Estimated by a model fitted to DFT

{"compound": "Fd-3m Si(111) on a R3m InSe(0001) substrate", "method": "ML-r2SCAN+rVV10", "work of interfacial separation [J m⁻²]": 1}
{"compound": "P63/mmc Zn(0001) on I4/m Nb5Se4(110)", "method": "ML-r2SCAN+rVV10", "work of interfacial separation [J m⁻²]": 1}